Estimated by a model fitted to DFT

compound	space group	case	theory	result
monoclinic HfO2	P21/c	nearest-neighbor pair of a N interstitial and the O vacancy	surrogate HSE06	complex binding energy with E_F at the host's own trapped hole's level -0.52 eV
4H-SiC	-	interstitial C next to interstitial Fe	ML-estimated HSE06	fixed-charge binding energy (q = +1) 1.76 eV